# Approximate values from a learned model for materials that may not exist (not simulated directly)

According to ML-r2SCAN, crystalline Zr3WN4/Al2O3 (remark: a learned potential made the glass) has a work of adhesion W_ad for rigid separation of 1.18 J m-2.
According to ML-r2SCAN, Nb3Ba on amorphous SiO2 (remark: a learned potential made the glass) has a work of adhesion W_ad for rigid separation of 2.15 J m-2.